Estimated by a model fitted to DFT

With surrogate r2SCAN+rVV10, we obtain for I41/amd MoB(001) on F-43m BP(110) (remark: this method failed a lab check: work of separation) a work of separation per unit area of 2.5 J/m².

Calculations on rhombohedral ZnSnF₆(11-20) deposited on monoclinic ZnV₂O₆(10-1) with surrogate r2SCAN+rVV10 yield a work of separation per unit area of 0.63 J/m².